Machine-learning estimates for real and hypothetical materials (not simulated directly).

ML-HSE06 + SOC run on interface of Ga₀.₃₇₅Al₀.₆₂₅As with In₀.₄₃₇₅Al₀.₀₆₂₅Ga₀.₅P, strained to GaAs (001) (remark: this method failed a lab check) finished: conduction band offset of In₀.₄₃₇₅Al₀.₀₆₂₅Ga₀.₅P with respect to Al₀.₆₂₅Ga₀.₃₇₅As = -0.07 eV
ML-HSE06 on a learned potential's paths run on Ga4 Se7 Zn1 in C2/c, No. 15, interstitial Zn (Znᵢ) diffusion, ion charge: 2, path: the easiest finished: diffusion energy barrier = 0.68 eV
ML-r²SCAN run on Cd5 S1 Te4 in R3m, No. 160 finished: static relative permittivity = 10.7
ML-r²SCAN run on Lu2 O7 Pb2 in Fd3̄m, No. 227, neutral v_{Pb}, Pb-rich finished: formation energy E_f = 7.19 eV